Learned estimates of DFT results for real and hypothetical materials:

| formula | functional | remark | estimated band gap Eg including band-tail states [eV] |
|---|---|---|---|
| amorphous Si62Y27Al11 oxynitride with 32% N | ML-HSE | a learned potential made the glass | 4.55 |